{"formula": "Ni3AuBi8", "sg": "R-3, No. 148", "xc": "ML-r2SCAN", "elastic constant (C11) [GPa]": 119}